These calculated values have been blurred a little, so none is exact

At the approximate HSE06 level, B on Si's site next to C on N's site in Si2N2O (Cmc21) (remark: B_Si–C_N can rearrange into a lower defect) shows an acceptor ionization energy (0/-) of 1.32 eV.
According to approximate HSE06, the (Si(Hf) + C(O)) complex in o-hafnium oxide (Pca21, orthorhombic) has a pair binding energy (isolated defects minus complex) for (C(O)-Si(Hf))⁺ formed from C(O)⁺ + Si(Hf)⁰ of 2.54 eV.
According to approximate HSE06, the (H(i) + V(O)) complex in low quartz (silica) (remark: v_O–H_i(+3) is lower with its parts further apart; v_O–H_i(+3) may not be converged) has a pair binding energy (isolated defects minus complex) for (V(O)-H(i))³⁺ formed from V(O)²⁺ + H(i)⁺ of -1.3 eV.
At the approximate HSE06 level, the (H(i) + Sc(Hf)) complex in ordered Hf0.5Zr0.5O2 (Pc, monoclinic) (an ordered alloy) shows a transition level (0/2-) above E_v of 4.63 eV.
At the approximate HSE06 level, the (La(Al) + Cl(O)) complex in corundum (alumina) shows a pair binding energy (isolated defects minus complex) for Fermi level in the middle of the gap of 0.54 eV.
At the approximate HSE06 level, the (H(i) + N(Ge)) complex in diamond-cubic germanium (remark: at or just beyond a band edge in HSE06) shows a donor ionization energy (+/0) of 1 eV.
At the approximate HSE06 level, the (V(Si) + F(C)) complex in 4H-silicon carbide shows a donor level (+/0) above E_v of 1.32 eV.
According to approximate HSE06, interstitial ruthenium diffusion in bixbyite scandium oxide (Ia-3, cubic) (q = +2) (remark: At the highest saddle the closed shell isn't the lowest electronic state; If the spin changes on the way, to 2 unpaired electrons, the barrier in r2SCAN could be as low as 3.01 eV; If the spin changes on the way, to 2 unpaired electrons, the barrier in HSE06 could be as low as 3.08 eV) has an E_mig for 3D diffusion of 3.85 eV.
At the approximate HSE06 level, the (Y(Ti) + F(O)) complex in anatase titanium dioxide (I41/amd, tetragonal) shows a pair binding energy (isolated defects minus complex) for neutral defects of 3.23 eV.
At the approximate HSE06 level, the (Si(Zr) + Al(Zr)) complex in m-zirconia (remark: the host may rearrange around Al_Zr–Si_Zr(+1); the host may rearrange around Al_Zr–Si_Zr(+2)) shows a double donor level (2+/+) below E_c of 4.59 eV.
At the approximate HSE06 level, the (Si(Al) + Mg(Al)) complex in w-aluminum nitride shows a pair binding energy (isolated defects minus complex) for (Mg(Al)-Si(Al))⁺ formed from Mg(Al)⁰ + Si(Al)⁺ of -0.03 eV.
At the approximate HSE06 level, the selenium–vacancy pair moving on the tellurium sublattice in zinc-blende ZnTe (F-43m, cubic) (q = +2) shows an E_mig for 3D diffusion of 2.23 eV.
At the approximate HSE06 level, the (H(i) + V(Zn)) complex in zincite (zinc oxide) shows a pair binding energy (isolated defects minus complex) for (V(Zn)-H(i))⁺ formed from V(Zn)⁰ + H(i)⁺ of 1.8 eV.
According to approximate HSE06, the (Zn(Si) + Zn(Si)) complex in c-silicon has a pair binding energy (isolated defects minus complex) for (Zn(Si)-Zn(Si))⁻ formed from Zn(Si)⁻ + Zn(Si)⁰ of 1.64 eV.
At the approximate r2SCAN level, interstitial iron diffusion in bulk 2H-tungsten disulfide (P63/mmc, hexagonal) (q = 0, unpaired electrons: 2) shows a (0 0 1) in-plane migration barrier of 0.65 eV.
At the approximate HSE06 level, the (Y(Hf) + N(O)) complex in hafnium silicate (HfSiO4) (I41/amd, tetragonal) (remark: the host may rearrange around N_O–Y_Hf(+1)) shows a pair binding energy (isolated defects minus complex) for (N(O)-Y(Hf))⁺ formed from N(O)²⁺ + Y(Hf)⁻ of 0.92 eV.
At the approximate HSE06 level, Cd on Ga's site next to Sc on Ga's site in wurtzite GaN (P63mc) shows a pair binding energy (isolated defects minus complex) for (Cd(Ga)-Sc(Ga))⁰ formed from Cd(Ga)⁰ + Sc(Ga)⁰ of -0.31 eV.
According to approximate HSE06, the (V(O) + V(Ga)) complex in IGZO (InGaZnO4) (P2/m, monoclinic) (an ordered alloy) (remark: the host may rearrange around v_Ga(0); v_Ga can rearrange into a lower defect) has a pair binding energy (isolated defects minus complex) for neutral defects of 4.63 eV.
At the approximate r2SCAN level, Be migration by the interstitial mechanism in Ga2O3 (C2/m) (β-phase, charge +2) shows a [0 1 0] migration barrier of 0.8 eV.
According to approximate HSE06, the (O(N) + O(N)) complex in beta-silicon nitride (remark: the host may rearrange around O_N–O_N(-2)) has a transition level (0/2-) above E_v of 4.15 eV.
At the approximate r2SCAN level, the selenium–vacancy pair moving on the arsenic sublattice in zinc-blende aluminum arsenide (F-43m, cubic) (q = +2) (remark: The guest and the vacancy have formal charges of one sign, so they may repel, and be kept together only by the definition) shows an E_mig for 3D diffusion of 2.27 eV.
At the approximate HSE06 level, interstitial cobalt diffusion in bulk 2H-tungsten diselenide (P63/mmc, hexagonal) (q = 0, unpaired electrons: 1) (remark: At the lowest form or the saddle a carrier is only weakly bound, and spreads over much of the supercell) shows a (0 0 1) in-plane migration barrier of 0.63 eV.
At the approximate HSE06 level, the (Mg(C) + Ge(C)) complex in carbon (C) (Fd-3m, cubic) shows a pair binding energy (isolated defects minus complex) for (Ge(C)-Mg(C))⁰ formed from Ge(C)⁰ + Mg(C)⁰ of 3.17 eV.
According to approximate HSE06, the (Si(As) + Cu(Ga)) complex in zinc-blende gallium arsenide (remark: Cu_Ga–Si_As can rearrange into a lower defect) has a triple acceptor level (2-/3-) above E_v of 1.84 eV.